Estimates from a network trained on simulations for real and hypothetical materials (not calculations):

KBi2InS5 in Cmc21, K on Bi's site, in the growth that favours it most | ML-r²SCAN with HSE06 band edges (remark: further charges may be stable) | ΔHf (EF = E_VBM + Eg/2) 0.70 eV
rhombohedral MgSrO2 in #166, hydrogen at an interstitial site (H_i) | an ML model of the study of a defect (r²SCAN, against HSE06's band edges, with one trapped carrier's self-interaction removed) (remark: further charges may be stable) | ΔHf of the defect at EF = E_VBM + Eg/2 in its most favorable growth limit 0.90 eV
monoclinic Lu2GeO5 in #15, zirconium at the lutetium position (Zr_Lu), optimal growth conditions for forming the defect | ML-r²SCAN with HSE06 band edges (remark: further charges may be stable) | ΔHf (EF = E_VBM + Eg/2) -0.36 eV
YGG (Y3Ga5O12), zinc at the gallium position (Zn_Ga) | an ML model of the study of a defect (r²SCAN, against HSE06's band edges) (remark: further charges may be stable) | ΔHf of the defect at EF = E_VBM + Eg/2 in its most favorable growth limit 0.42 eV